# Machine-learning estimates for real and hypothetical materials (not simulated directly)

Q: What does ML-r2SCAN with hybrid band edges give for Ho0.7Al0.3O1.5 in contact with GaP (remark: a learned potential made the glass; this method failed a lab check; 4f levels left out)?
A: The ΔE_c (insulator minus the semiconductor) is 1.4 eV.

Q: What does ML-r2SCAN with hybrid band edges give for amorphous Si0.7B0.3O1.85 on 3C-SiC (remark: a learned potential made the glass; this method failed a lab check)?
A: The ΔE_c (insulator minus the semiconductor) is 4.0 eV.

Q: What does ML-r2SCAN with hybrid band edges give for Ta2Zr2O9 in contact with InAs (remark: a learned potential made the glass; this method failed a lab check)?
A: The ΔE_c (insulator minus the semiconductor) is 2.8 eV.

Q: What does ML-r2SCAN with hybrid band edges give for Tb0.8Ge0.2O1.6 in contact with MoS2 monolayer (remark: a learned potential made the glass; this method failed a lab check; 4f levels left out)?
A: The ΔE_c (insulator minus the semiconductor) is 3.0 eV.

Q: What does ML-r2SCAN with hybrid band edges give for La0.7Ba0.3O1.35 in contact with GaN (remark: a learned potential made the glass; this method failed a lab check)?
A: The ΔE_c (insulator minus the semiconductor) is 1.4 eV.

Q: What does ML-r2SCAN with hybrid band edges give for Si0.9P0.1O2.05 in contact with 4H-SiC (remark: a learned potential made the glass; this method failed a lab check)?
A: The ΔE_c (insulator minus the semiconductor) is 3.3 eV.

Q: What does ML-r2SCAN with hybrid band edges give for amorphous Mg0.7Tm0.3O1.15 on 4H-SiC (remark: a learned potential made the glass; this method failed a lab check; 4f levels left out)?
A: The ΔE_c (insulator minus the semiconductor) is -0.1 eV.

Task: estimate the ML-r2SCAN with hybrid band edges result for amorphous La0.6Ga0.4O1.5 on 4H-SiC (remark: a learned potential made the glass; this method failed a lab check).
Answer: ΔE_c (insulator minus the semiconductor) 0.1 eV